These calculated values have been blurred a little, so none is exact

Calculations on Mg on Hf's site next to W on Hf's site in monoclinic HfO2 (space group P21/c) with approximate HSE06 hybrid DFT yield a (-3/-2) level relative to the valence band maximum of 5.56 eV.
Calculations on Nᵢ-C(Ga) in GaN with approximate HSE06 hybrid DFT yield an E_bind (positive if bound) for (C(Ga)-Nᵢ)⁺³ formed from C(Ga)⁺¹ + Nᵢ⁺² of 1.84 eV.
With approximate HSE06 hybrid DFT, we obtain for Hᵢ-Hᵢ in 3C-SiC an E_bind (positive if bound) for neutral pair from neutral constituents of 1.8 eV.
Calculations on Ge(Si)-F(O) in α-quartz SiO₂ with approximate HSE06 hybrid DFT yield an E_bind (positive if bound) for EF at the CBM of 1.23 eV.
Calculations on Si(Al)-C(Al) in alpha-Al₂O₃ (space group R3̄c, rhombohedral) with approximate HSE06 hybrid DFT yield an E_bind (positive if bound) for (C(Al)-Si(Al))⁺² formed from C(Al)⁺¹ + Si(Al)⁺¹ of 0.33 eV.
With approximate HSE06 hybrid DFT, we obtain for Hᵢ-Y(Hf) in monoclinic ordered Hf₀.₅Zr₀.₅O₂ (space group Pc, monoclinic) (an ordered alloy) an E_bind (positive if bound) for EF at midgap of 0.59 eV.
With approximate HSE06 hybrid DFT, we obtain for V(O)-V(O) in rutile GeO₂ (space group P4₂/mnm, tetragonal) an E_bind (positive if bound) for (V(O)-V(O))⁺² formed from V(O)⁰ + V(O)⁺² of 1.87 eV.
With approximate HSE06 hybrid DFT, we obtain for Zn(Al)-Mg(Al) in AlN a (-1/0) level relative to the valence band maximum of 0.5 eV.
With approximate HSE06 hybrid DFT, we obtain for Se(Si)-Ge(Si) in Si an E_bind (positive if bound) for (Ge(Si)-Se(Si))⁺¹ formed from Ge(Si)⁰ + Se(Si)⁺¹ of 0.23 eV.
With approximate HSE06 hybrid DFT, we obtain for V(Zn)-Sn(Ga) in monoclinic ZnGaInO₄ (space group P2/m, monoclinic) (an ordered alloy) (remark: the host may rearrange around Sn_Ga–v_Zn(+2); a lower state of Sn_Ga–v_Zn(+2) may be missing) a (-1/+2) level relative to the valence band maximum of 0.69 eV.
Calculations on F on O's site next to a vacancy of O in β-Ga2O3 (space group C2/m) with approximate HSE06 hybrid DFT yield an E_bind (positive if bound) for neutral pair from neutral constituents of 0.56 eV.
Calculations on Zrᵢ diffusion in CdTe (doubly positive, unpaired electrons: 2) with approximate r2SCAN meta-GGA (remark: The search reached its limit of time before it had tried every likely hop, so a lower path is likelier than usual; If the spin changes on the way, to 0 unpaired electrons, the barrier in r2SCAN could be as low as 0.86 eV) yield a migration barrier in all three dimensions of 1.27 eV.
Calculations on Niᵢ diffusion in zinc-blende BN (doubly positive, unpaired electrons: 2) with approximate r2SCAN meta-GGA yield a migration barrier in all three dimensions of 1.19 eV.
Calculations on Pt migration by the interstitial mechanism in Sc2O3 (space group Ia-3) (bixbyite, charge 0) with approximate r2SCAN meta-GGA yield a migration barrier in all three dimensions of 0.71 eV.
With approximate HSE06 hybrid DFT, we obtain for Ca on Zr's site next to Mg on Zr's site in monoclinic ZrO2 (space group P21/c) an E_bind (positive if bound) for (Ca(Zr)-Mg(Zr))⁻⁴ formed from Ca(Zr)⁻² + Mg(Zr)⁻² of -0.74 eV.
Calculations on Snᵢ diffusion in zircon-type ZrSiO₄ (net charge 0) with approximate r2SCAN meta-GGA yield a barrier to migration in the [0 0 1] direction of 0.19 eV.
Calculations on Ga(Mg)-Ga(Mg) in MgO with approximate HSE06 hybrid DFT yield a (0/+2) level relative to the valence band maximum of 5.22 eV.
With approximate HSE06 hybrid DFT, we obtain for V(O)-Al(Si) in hafnon (HfSiO₄) a (-1/0) level relative to the valence band maximum of 3.32 eV.